# Learned estimates of DFT results for known or invented materials (not simulated directly)

GaSn (space group Pnma), Ga–Sn antisite pair, charge: 0 / ML-r2SCAN meta-GGA / total energy change on exchanging the positions of two nearby atoms 0.41 eV
Cr4Ge5Zr2 (space group Ibam), Cr–Zr antisite pair, charge: 0 / ML-r2SCAN meta-GGA / total energy change on exchanging the positions of two nearby atoms 1.19 eV
LiN4Zr3 (space group Pm-3m), Zr–Li antisite pair, charge: 0 / ML-r2SCAN meta-GGA / total energy change on exchanging the positions of two nearby atoms 0.54 eV
Nd8S27Y16 (space group R-3m), Nd–S antisite pair, charge: 0 / ML-r²SCAN+rVV10 / total energy change on exchanging the positions of two nearby atoms 6.09 eV
Ag2Fe5 (space group C2/m), Ag–Fe antisite pair, charge: 0 / ML-r2SCAN meta-GGA / total energy change on exchanging the positions of two nearby atoms 0.00 eV
NiO6Sr2W (space group Fm-3m), Ni–W antisite pair, charge: 0 / ML-r²SCAN+U / total energy change on exchanging the positions of two nearby atoms 3.61 eV
V4SiTe4Se4 (space group F-43m), Si and Se on each other's sites, charge: 0 / ML-r2SCAN meta-GGA / total energy change on exchanging the positions of two nearby atoms 2.55 eV
Ca2Cd3Mg4O18W3 (space group Cc), Cd–W antisite pair, charge: 0 / ML-r²SCAN+U / total energy change on exchanging the positions of two nearby atoms 3.09 eV
ordered Mg0.75Cd0.25S (space group Pmn21), S–Cd antisite pair, charge: 0 / ML-r2SCAN meta-GGA / total energy change on exchanging the positions of two nearby atoms 5.19 eV
CoSi8 (space group I4/mmm), Co–Si antisite pair, charge: 0 / ML-r2SCAN meta-GGA / total energy change on exchanging the positions of two nearby atoms 2.16 eV
Hg2S4SnZn (space group Pmn21), Hg–Zn antisite pair, charge: 0 / ML-r2SCAN meta-GGA / total energy change on exchanging the positions of two nearby atoms -0.06 eV
Mg3Se7Si2 (space group Ima2), Mg–Si antisite pair, charge: 0 / ML-r2SCAN meta-GGA / total energy change on exchanging the positions of two nearby atoms 1.44 eV
O12Sc6Te (space group R-3), Sc–Te antisite pair, charge: 0 / ML-r2SCAN meta-GGA / total energy change on exchanging the positions of two nearby atoms 2.44 eV
InN3SiSn (space group P21), Si–Sn antisite pair, charge: 0 / ML-r2SCAN meta-GGA / total energy change on exchanging the positions of two nearby atoms 3.37 eV
Ti3RuO8 (space group Immm), Ru and Ti on each other's sites, charge: 0 / ML-r2SCAN meta-GGA / total energy change on exchanging the positions of two nearby atoms -0.30 eV
ordered Hf0.0625Ti0.9375N (space group P-3m1), Ti–N antisite pair, charge: 0 / ML-r2SCAN meta-GGA / total energy change on exchanging the positions of two nearby atoms 9.83 eV
GdMg2FeAu (space group P4/mmm), Fe and Au on each other's sites, charge: 0 / ML-r2SCAN meta-GGA / total energy change on exchanging the positions of two nearby atoms 0.67 eV
Ga2In11 (space group I-43m), Ga and In on each other's sites, charge: 0 / ML-r2SCAN meta-GGA / total energy change on exchanging the positions of two nearby atoms 0.01 eV
Pt8Mn (space group I4/mmm), Mn and Pt on each other's sites, charge: 0 / ML-r2SCAN meta-GGA / total energy change on exchanging the positions of two nearby atoms 0.34 eV
BHfIn (space group P-3m1), B–Hf antisite pair, charge: 0 / ML-r2SCAN meta-GGA / total energy change on exchanging the positions of two nearby atoms 6.33 eV
Ba8La15TiO32 (space group C2/m), La and Ti on each other's sites, charge: 0 / ML-r2SCAN meta-GGA / total energy change on exchanging the positions of two nearby atoms 1.15 eV
Ba8HfTi7O24 (space group I4mm), Hf and Ti on each other's sites, charge: 0 / ML-r2SCAN meta-GGA / total energy change on exchanging the positions of two nearby atoms -0.08 eV
HgZn2S3 (space group Fdd2), Hg and Zn on each other's sites, charge: 0 / ML-r2SCAN meta-GGA / total energy change on exchanging the positions of two nearby atoms 0.04 eV
Fe3Hf2Si (space group P63/mmc), Fe–Si antisite pair, charge: 0 / ML-r2SCAN meta-GGA / total energy change on exchanging the positions of two nearby atoms 1.29 eV
IrPd2Zn8 (space group Pmm2), Ir–Pd antisite pair, charge: 0 / ML-r2SCAN meta-GGA / total energy change on exchanging the positions of two nearby atoms -0.13 eV
Au3V (space group I4/mmm), Au–V antisite pair, charge: 0 / ML-r2SCAN meta-GGA / total energy change on exchanging the positions of two nearby atoms 0.62 eV
C10H14Br4FeN4 (space group C2/c), Br and N on each other's sites, charge: 0 / ML-r²SCAN+rVV10 / total energy change on exchanging the positions of two nearby atoms 4.90 eV
Gd2O9SrTa2 (space group Cmc21), Gd–Sr antisite pair, charge: 0 / ML-r2SCAN meta-GGA / total energy change on exchanging the positions of two nearby atoms 0.48 eV
Au2Hf (space group I4/mmm), Au–Hf antisite pair, charge: 0 / ML-r2SCAN meta-GGA / total energy change on exchanging the positions of two nearby atoms 2.41 eV
Mg2O8Si2Ti (space group P4bm), Si–Ti antisite pair, charge: 0 / ML-r2SCAN meta-GGA / total energy change on exchanging the positions of two nearby atoms 1.90 eV
CoGa2Se4 (space group I-4), Co and Ga on each other's sites, charge: 0 / ML-r2SCAN meta-GGA / total energy change on exchanging the positions of two nearby atoms 0.66 eV
C24H26Co (space group P-1), H–C antisite pair, charge: 0 / ML-r2SCAN meta-GGA / total energy change on exchanging the positions of two nearby atoms 0.69 eV